{"compound": "TiC (100) (Fm-3m)/CuI (100) (F-43m)", "method": "ML-r²SCAN+rVV10 with HSE06 band edges", "remark": "this method failed a lab check", "n-type Schottky barrier [eV]": 2.14}
{"compound": "P63/mmc Zr(10-10) on P63/mmc K3As(0001)", "method": "ML-r²SCAN+rVV10 with HSE06 band edges", "remark": "this method failed a lab check", "n-type Schottky barrier [eV]": -0.33}
{"compound": "Fddd TiSi2(111) on P213 OsSi(100)", "method": "ML-r²SCAN+rVV10 with HSE06 band edges", "remark": "this method failed a lab check", "n-type Schottky barrier [eV]": 0.66}
{"compound": "Gd2BiO2 (001) (I4/mmm)/SrO (100) (Fm-3m)", "method": "ML-r²SCAN+rVV10 with HSE06 band edges", "remark": "this method failed a lab check; 4f levels left out", "n-type Schottky barrier [eV]": 1.21}